Rough figures, taken from calculations and perturbed at random

Formula	Symmetry	System	Method	Remark	Result
BN	P63/mmc	Au migration by the interstitial mechanism, hexagonal, charge -1	approximate DFT (r2SCAN)	-	migration barrier (within the (0 0 1) plane) 0.25 eV
MgO	Fm-3m	N on O's site next to a vacancy of O	approximate hybrid DFT (HSE06)	-	binding energy (positive if they attract) (N_O(-1) + v_O(+2) → N_O–v_O(+1)) 1.43 eV
monoclinic HfO2	P21/c	Sc on Hf's site next to interstitial H	approximate hybrid DFT (HSE06)	-	transition level above valence band (+1/0) 0.31 eV
bixbyite yttrium(III) oxide	-	pair made of Hf on the Y site and Zr on the Y site	approximate hybrid DFT (HSE06)	-	binding energy (positive if they attract) (Hf_Y(0) + Zr_Y(0) → Hf_Y–Zr_Y(0)) -0.16 eV
α-quartz SiO2	P3221	C on O's site next to Ga on Si's site	approximate hybrid DFT (HSE06)	C_O–Ga_Si can rearrange into a lower defect	binding energy (positive if they attract) (between neutral defects) 3.33 eV
AlN (aluminium nitride)	-	pair made of O on the N site and Ti on the Al site	approximate hybrid DFT (HSE06)	-	transition level above valence band (+1/0) 4.15 eV
antiferrodistortive strontium titanium oxide	-	oxygen–titanium divacancy	approximate hybrid DFT (HSE06)	sensitive to the host's soft mode; the perfect host can distort, which the reference lacks; v_Ti can rearrange into a lower defect	binding energy (positive if they attract) (v_O(+2) + v_Ti(-4) → v_O–v_Ti(-2)) 1.28 eV
diamond cubic Si	Fd-3m	Ga on Si's site next to Se on Si's site	approximate hybrid DFT (HSE06)	-	binding energy (positive if they attract) (Ga_Si(-1) + Se_Si(+1) → Ga_Si–Se_Si(0)) 0.77 eV
β-Si3N4	P63/m	interstitial O next to interstitial O	approximate hybrid DFT (HSE06)	O_i–O_i(-4) may not be converged; O_i–O_i can rearrange into a lower defect	transition level above valence band (-2/-4) 3.64 eV
4H-carborundum	-	pair made of Mg on the Si site and S on the C site	approximate hybrid DFT (HSE06)	-	binding energy (positive if they attract) (Mg_Si(-2) + S_C(+2) → Mg_Si–S_C(0)) 2.53 eV
hexagonal lanthanum(III) oxide	-	pair made of Ge on the La site and N on the O site	approximate hybrid DFT (HSE06)	the host may rearrange around N_O(+2)	binding energy (positive if they attract) (Ge_La(+1) + N_O(+2) → Ge_La–N_O(+3)) 0.32 eV
monoclinic zirconium oxide	-	migration of the S interstitial, q = -2	approximate DFT (r2SCAN)	r2SCAN's barrier changed by +0.90 eV from the smaller supercell to the larger, so it may not be converged in the cell's size; The r2SCAN search in 240 sites also met a path whose top is at only about 1.1 eV	migration barrier (within the (1 0 0) plane) 2.19 eV
corundum aluminium oxide	-	migration of the As interstitial, q = +5	approximate DFT (r2SCAN)	r2SCAN's barrier changed by +0.56 eV from the smaller supercell to the larger, so it may not be converged in the cell's size	migration barrier (in all three dimensions) 3.99 eV
GaSb (gallium(III) antimonide)	-	pair made of a Ga antisite on the Sb site and Zn on the Ga site	approximate hybrid DFT (HSE06)	-	transition level above valence band (-1/-2) 0.68 eV
GaN (gallium mononitride)	-	pair made of Sn on the Ga site and interstitial H	approximate hybrid DFT (HSE06)	-	transition level below conduction band (+2/0) 0.93 eV
Ge (germanium)	-	interstitial F	approximate hybrid DFT (HSE06)	-	transition level below conduction band (+1/-1) 0.47 eV
CdTe (cadmium(II) telluride)	-	migration of the N interstitial, q = +1, unpaired electrons: 2	approximate hybrid DFT (HSE06)	-	migration barrier (in all three dimensions) 1.11 eV
ZnO (zinc monoxide)	-	pair made of Mg on the Zn site and N on the O site	approximate hybrid DFT (HSE06)	the host may rearrange around Mg_Zn–N_O(+3)	transition level below conduction band (+3/0) 2.08 eV
HfZrO₄ (hafnium zirconate)	Pc, no. 7	pair made of Al on the Zr site and Y on the Zr site, long-range-ordered alloy	approximate hybrid DFT (HSE06)	-	binding energy (positive if they attract) (between neutral defects) 0.9 eV
zincblende zinc(II) sulfide	-	vacancy-mediated N diffusion on the S sublattice, q = -1	approximate hybrid DFT (HSE06)	The lowest form's or the saddle's largest moves, in the smaller cell and then in HSE06, add up to over 0.8 Å, so HSE06's value is less sure	migration barrier (in all three dimensions) 3.91 eV
TiO2	I41/amd	Ag migration by the interstitial mechanism, anatase, charge +1	approximate DFT (r2SCAN)	-	migration barrier (in all three dimensions) 0.93 eV
ordered zincblende InGaAs₂	-	migration of the Al interstitial, q = +3	approximate hybrid DFT (HSE06)	-	migration barrier (within the (0 0 1) plane) 1.47 eV
zircon-type hafnium(IV) silicate	-	migration of the S interstitial, q = +2	approximate hybrid DFT (HSE06)	-	migration barrier (along [0 0 1]) 2.27 eV
monoclinic gallia	-	pair made of Li on the Ga site and the O vacancy	approximate hybrid DFT (HSE06)	-	transition level above valence band (0/-2) 3.78 eV